Machine-learning estimates, not calculations

{"compound": "orthorhombic HfO2", "space_group": "Pca21", "system": "Ca_Hf–Mo_Hf complex", "method": "surrogate HSE06 hybrid DFT", "remark": "shallow levels aren't counted", "charge-state transition level (0/-) referenced to the VBM [eV]": 3.13}
{"compound": "monoclinic O2Zr", "system": "Ga_O–N_i complex", "method": "ML-predicted HSE06 hybrid DFT", "remark": "shallow levels aren't counted", "charge-state transition level (2-/3-) referenced to the VBM [eV]": 4.29}
{"compound": "hexagonal La2O3", "space_group": "P-3m1", "system": "Se_O–Sr_La complex", "method": "ML-HSE06 hybrid DFT", "remark": "shallow levels aren't counted", "charge-state transition level (5+/3+) referenced to the VBM [eV]": 0.82}